{"compound": "CoSrSeO₆", "space_group": "No. 5", "system": "300 K", "method": "ML-r²SCAN+U", "isotopically pure lattice thermal conductivity [W/m·K]": 9}
{"compound": "Cu₂Ti₂Zr₃TeS₁₄", "space_group": "No. 4", "system": "(111) surface", "method": "ML-DFT (r2SCAN)", "surface energy σ [J/m^2]": 0.3}